compound & theory & remark & result \\
\hline
amorphous Si16.9La16.1Ca4.5O62.5 & ML-r2SCAN+rVV10 & a learned potential made the glass & Young's modulus 76 GPa \\
In0.9375Al0.0625As0.3125P0.6875/Hg0.125Zn0.375Mg0.5Se interface on InP(001) & ML-HSE06 + SOC & this method failed a lab check & valence band discontinuity ΔEv (positive if higher in In0.9375Al0.0625As0.3125P0.6875) 0.81 eV \\